Estimated by a model fitted to DFT

* diamond, complex of H substituting for C and Sn at a site normally held by C at nearest-neighbour separation: estimated HSE06 (remark: shallow levels aren't counted) E(+1/0) − E_VBM 0.23 eV
* monoclinic HfO2, 1NN complex of the Y_Hf substitutional defect with interstitial Fe: ML-HSE06 (remark: shallow levels aren't counted) +3/+2 charge-state transition energy above the VBM 1.01 eV
* c-BN, Cl at a N site next to Si on the N site: ML-estimated HSE06 (remark: shallow levels aren't counted) position of the +2/+1 level above the VBM 0.94 eV
* cubic Y2O3 [Ia-3], carbon substituting for yttrium paired with germanium replacing an yttrium atom: ML-predicted HSE06 (remark: shallow levels aren't counted) transition level above valence band (-4/-5) 5.66 eV
* θ-Al2O3, Co_i interstitial next to an extra, interstitial Cu atom: ML-estimated HSE06 (remark: shallow levels aren't counted) thermodynamic charge transition level (+1/0) from the valence band 5.23 eV
* anatase TiO2, substitutional Cl on the O site in the first coordination shell of the Al_Ti substitutional defect: surrogate HSE06 (remark: shallow levels aren't counted) ε(+6/+2) referenced to the valence band edge 0.92 eV
* 4H-SiC [P63mc], Au_C-B_Si pair: estimated HSE06 (remark: shallow levels aren't counted) transition level above valence band (0/-1) 1.63 eV
* MgO [Fm-3m], C_Mg-Mn_Mg complex: surrogate HSE06 (remark: shallow levels aren't counted) energy of the -1/-2 transition above the valence band top 5.75 eV
* HfZrO4 [Pc], O interstitial beside a Zn atom occupying a Zr site, an ordered alloy: surrogate HSE06 (remark: shallow levels aren't counted) location of ε(-2/-4) above the valence band edge 2.62 eV
* β-Si3N4, zinc in place of one silicon atom paired with an iron interstitial: estimated HSE06 (remark: shallow levels aren't counted) -1/-2 ionization level above the VBM 4.59 eV
* zinc-blende GaAs, nearest-neighbour pair of a single P atom replacing As and a single F atom replacing As: ML-predicted HSE06 (remark: shallow levels aren't counted) (0/-2) level measured from the valence band maximum 1.29 eV
* α-quartz SiO2, Cu interstitial paired with a K atom at an interstitial site: ML-estimated HSE06 (remark: shallow levels aren't counted) +2/0 level, VBM-referenced 4.43 eV
* hafnon, HfSiO4, Cu substituting for Si next to a single F atom replacing O: ML-estimated HSE06 (remark: shallow levels aren't counted) ε(-1/-2) − E_V 3.28 eV
* crystalline InGaZnO4, with Ga and Zn ordered in rows, Ga_In-Sr_Zn pair: ML-predicted HSE06 (remark: shallow levels aren't counted) +1/0 level relative to the VBM 0.3 eV
* rhombohedral LaAlO3, Ge on Al's site next to Nb on Al's site: estimated HSE06 (remark: shallow levels aren't counted) +3/+2 level relative to the VBM 3.65 eV
* sinoite (Si2N2O), extra H atom between lattice sites immediately neighbouring interstitial Na: ML-estimated HSE06 (remark: shallow levels aren't counted) +2/0 charge-state transition energy above the VBM 2.74 eV
* wurtzite AlN [P63mc], Ba-on-Al substitution adjacent to Ca substituting for Al: ML-HSE06 (remark: shallow levels aren't counted) transition level above valence band (0/-1) 1.42 eV
* wurtzite BeO [P63mc], nearest-neighbor pair of a Li interstitial and a Sb atom occupying a Be site: surrogate HSE06 (remark: shallow levels aren't counted) transition level above valence band (-2/-4) 9.43 eV
* zinc-blende SiGe [F-43m], W on Si's site next to interstitial Ge, an ordered alloy: ML-estimated HSE06 (remark: shallow levels aren't counted) +2/+1 ionization level above the VBM 0.23 eV
* monoclinic ZrO2 [P21/c], single Si atom replacing Zr adjacent to B substituting for Zr: estimated HSE06 (remark: shallow levels aren't counted) transition level for +1/0 relative to the VBM 0.91 eV
* A-type La2O3, substitutional Mn on the La sublattice paired with a C interstitial: estimated HSE06 (remark: shallow levels aren't counted) -1/-2 level relative to the VBM 3.73 eV
* zinc-blende AlAs [F-43m], nearest-neighbour pair of the Mg-on-Al substitution and a vacant As site: ML-estimated HSE06 (remark: shallow levels aren't counted) (0/-1) level measured from the valence band maximum 1.61 eV